ML-r²SCAN predicts that tetragonal KBaPuGe<sub>3</sub>O<sub>10</sub> (I4mm) has an elastic constant C<sub>44</sub> of 30.4 GPa.
ML-r²SCAN gives orthorhombic LiMnTaS<sub>4</sub> (lithium manganese tantalum sulfide) (Imma) an elastic constant C<sub>44</sub> of 31.1 GPa.
ML-r²SCAN predicts that monoclinic Rb<sub>5</sub>Si<sub>2</sub>Bi<sub>2</sub>HPdO<sub>11</sub> (C2) has an elastic constant C<sub>44</sub> of 19.5 GPa.
ML-r²SCAN predicts that hexagonal SrRh<sub>3</sub>Cu<sub>2</sub> intermetallic (P6/mmm) has an elastic constant C<sub>44</sub> of 59.0 GPa.
ML-r2SCAN+U gives orthorhombic ordered Sr<sub>0.25</sub>Ca<sub>0.75</sub>Lu<sub>2</sub>O<sub>4</sub> (Pmc2<sub>1</sub>) an elastic constant C<sub>44</sub> of 63.6 GPa.
ML-r²SCAN gives BaMgNi2Zn (I4/mmm) an elastic constant C<sub>44</sub> of 21.2 GPa.
ML-r2SCAN+U gives tetragonal MnGaTaO<sub>6</sub> (manganese gallium tantalum oxide) (P4<sub>2</sub>nm) an elastic constant C<sub>44</sub> of 124.4 GPa.
ML-r²SCAN gives tetragonal V<sub>2</sub>Co<sub>9</sub>Ni intermetallic (P4<sub>1</sub>2<sub>1</sub>2) an elastic constant C<sub>44</sub> of 137.0 GPa.
ML-r2SCAN+rVV10 gives trigonal CaLaPt<sub>2</sub>Sb<sub>2</sub> (calcium lanthanum platinum antimonide) (P-3m1) an elastic constant C<sub>44</sub> of 30.1 GPa.
ML-r²SCAN gives Sn2Ga3 (P4/m) an elastic constant C<sub>44</sub> of 13.2 GPa.
ML-r²SCAN predicts that cubic V<sub>6</sub>SiIn (Pm-3) has an elastic constant C<sub>44</sub> of 59.3 GPa.
ML-r2SCAN+U and HSE06 gives PbMnO3 (P63/mmc) an elastic constant C<sub>44</sub> of 43.3 GPa.
ML-r²SCAN gives orthorhombic BeGeN<sub>2</sub> (Pna2<sub>1</sub>) an elastic constant C<sub>44</sub> of 153.3 GPa.
ML-r2SCAN+rVV10 predicts that tetragonal Sr<sub>4</sub>TiMn<sub>2</sub>Sb<sub>2</sub>P<sub>2</sub> (P4/mmm) has an elastic constant C<sub>44</sub> of 25.6 GPa.
ML-r²SCAN predicts that NbH2 (Fm-3m) has an elastic constant C<sub>44</sub> of 83.3 GPa.
ML-r²SCAN gives hexagonal HfNb<sub>2</sub>AlP<sub>8</sub> (hafnium niobium aluminum phosphide) (P6/mmm) an elastic constant C<sub>44</sub> of 70.6 GPa.
ML-r²SCAN gives tetragonal YIr<sub>9</sub>Al<sub>2</sub> intermetallic (P4/mmm) an elastic constant C<sub>44</sub> of 141.1 GPa.
ML-r²SCAN gives Ta3MnGa2Ru3Pt3 (R3m) an elastic constant C<sub>44</sub> of 88.9 GPa.
ML-r²SCAN gives orthorhombic V<sub>6</sub>Rh<sub>5</sub>Pt intermetallic (Amm2) an elastic constant C<sub>44</sub> of 107.4 GPa.
ML-r²SCAN predicts that cubic BaIr<sub>2</sub> intermetallic (Fd-3m) has an elastic constant C<sub>44</sub> of 47.6 GPa.
ML-r²SCAN gives Lu3TiN (Pmma) an elastic constant C<sub>44</sub> of 57.5 GPa.
ML-r²SCAN predicts that cubic Sr<sub>4</sub>Co<sub>7</sub>Se<sub>6</sub> (strontium cobalt selenide) (Im-3m) has an elastic constant C<sub>44</sub> of 38.2 GPa.
ML-r2SCAN+rVV10 and r2SCAN predicts that orthorhombic CsTmSiO<sub>4</sub> (P2<sub>1</sub>2<sub>1</sub>2<sub>1</sub>) has an elastic constant C<sub>44</sub> of 34.5 GPa.
ML-r²SCAN predicts that trigonal Pr<sub>5</sub>UN<sub>6</sub> (praseodymium uranium nitride) (P-3) has an elastic constant C<sub>44</sub> of 87.6 GPa.
ML-r²SCAN predicts that HfMn5Al7 (Imm2) has an elastic constant C<sub>44</sub> of 67.9 GPa.
ML-r²SCAN gives hexagonal Ti<sub>2</sub>Zn<sub>2</sub>Ag<sub>10</sub>W<sub>5</sub> intermetallic (P-6m2) an elastic constant C<sub>44</sub> of 39.5 GPa.
ML-r²SCAN gives tetragonal ScAgIn<sub>5</sub> intermetallic (P4/mmm) an elastic constant C<sub>44</sub> of 14.2 GPa.
ML-r2SCAN+rVV10 predicts that C28H30TiN6O8S2 (P-1) has an elastic constant C<sub>44</sub> of 8.4 GPa.
ML-r2SCAN+rVV10 gives trigonal La<sub>2</sub>Hg<sub>20</sub>Bi<sub>2</sub>H<sub>10</sub>O<sub>21</sub> (P31m) an elastic constant C<sub>44</sub> of 8.3 GPa.
ML-r²SCAN predicts that orthorhombic Y<sub>3</sub>Hf<sub>3</sub>As<sub>2</sub>Rh<sub>4</sub> (Imm2) has an elastic constant C<sub>44</sub> of 46.7 GPa.
ML-r²SCAN gives tetragonal CaTh<sub>4</sub>P<sub>5</sub> (calcium thorium phosphide) (I4/m) an elastic constant C<sub>44</sub> of 42.5 GPa.
ML-r²SCAN gives rhombohedral PdCu intermetallic (R-3m) an elastic constant C<sub>44</sub> of 50.5 GPa.